formula & space group & case & functional & remark & result \\
\hline
monoclinic C8H8Cu2N8 & P21/c & Pt_N & ML-r2SCAN+rVV10 with HSE06 band edges & further charges may be stable & acceptor level (0/−) above E_v 2.33 eV \\
Mo2B on BAs(001) & - & - & ML-r2SCAN & - & energy per unit interface area 1.76 J m⁻² \\
(101)-oriented tetragonal HfOs3CoCu3 surface & I4/mmm & - & ML-r2SCAN & - & surface energy γ 2.41 J m⁻² \\
β-Ga2O3 (001) with a LaCu2 overlayer & - & - & ML-r2SCAN & - & energy per unit interface area -2.90 J m⁻² \\
Ag2WO4 & P-42m & at 300 K & ML-r2SCAN+rVV10 & - & lattice contribution to thermal conductivity in the isotopically pure limit 0.94 W m⁻¹ K⁻¹ \\
anti-CdI2-structured Ta2C (01−11)–Ag (001) interface & - & - & ML-r2SCAN+rVV10 & this method failed a lab check & W_sep 2.50 J m⁻² \\
monoclinic MgBe7O8 & Cm & Be_i & ML-HSE06 & further charges may be stable & donor level (+/0) above E_v 6.57 eV \\
W0.53Ni0.36P0.11 glass & - & - & ML-r2SCAN & a learned potential made the glass & formation energy 0.11 eV/atom \\
tetragonal SrScIn2 & P4/mmm & - & ML-r2SCAN & - & bulk modulus B_0 45.9 GPa \\
amorphous P39Si39Mo12La10 oxide & - & - & ML-r2SCAN+rVV10 & a learned potential made the glass & Young's modulus E 55 GPa \\
triclinic TlGa(SeO4)2F2 & P-1 & - & ML-r2SCAN+rVV10 & - & modulus of rigidity 28.5 GPa \\
film of NiSb (0001) on Ag3PSe4 (010) & - & - & ML-r2SCAN+rVV10 with HSE06 band edges & this method failed a lab check & Schottky barrier to the conduction band 0.65 eV \\
(010)-oriented monoclinic SrGa4Fe12Si6B2 surface & P21/m & - & ML-PBEsol & - & surface energy γ 1.91 J m⁻² \\
(110)-oriented orthorhombic BaRu2Si2 surface & Fddd & - & ML-r2SCAN & - & work function φ 3.75 eV \\
NSi3 on amorphous Al2O3 & - & - & ML-r2SCAN & a learned potential made the glass & work of separation with slabs frozen at the interface geometry 1.97 J m⁻² \\
tetragonal FePd2 & I41/amd & V_Fe[0], Fe-rich conditions & ML-r2SCAN & - & ΔE_f 1.38 eV \\
amorphous Sn0.54Ba0.46O1.54 & - & - & ML-r2SCAN+rVV10 & a learned potential made the glass & dens. 5.84 g/cm³ \\
β-Al0.5Ga1.5O3/β-Al0.75In0.5Ga0.75O3 on β-AlIn0.25Ga0.75O3(010) & - & - & an ML model of a dielectric-dependent hybrid + SOC & this method failed a lab check & valence band offset E_v(β-Al0.5Ga1.5O3) − E_v(β-Al0.75In0.5Ga0.75O3) 0.00 eV \\
AuCl & P42/ncm & (001) surface, from the bulk band edges & ML-r2SCAN+rVV10 & - & ionisation energy 5.79 eV \\
Al0.25Ga0.75N/In0.1875Al0.5Ga0.3125N on GaN(10−10) & - & - & ML-HSE06 + SOC & this method failed a lab check & conduction band offset E_c(In0.1875Al0.5Ga0.3125N) − E_c(Al0.25Ga0.75N) -0.25 eV \\
SrZr0.5Ti0.5O3/CaSnO3 heterostructure, pseudomorphic on KTaO3(001) & - & - & an ML model of a dielectric-dependent hybrid + SOC & this method failed a lab check & conduction band offset E_c(CaSnO3) − E_c(SrZr0.5Ti0.5O3) -0.37 eV \\
orthorhombic Ti2AlCo2NiPt2 & Fddd & - & ML-HSE06 & - & estimated electronic band gap 0.00 eV \\
Si (001) with a ZrIr2 overlayer & - & - & ML-r2SCAN with HSE06 band edges & this method failed a lab check & Schottky barrier to the conduction band 0.47 eV \\
La4NPd2 & I4/mmm & - & ML-r2SCAN+rVV10 & - & formation energy per atom -0.86 eV/atom \\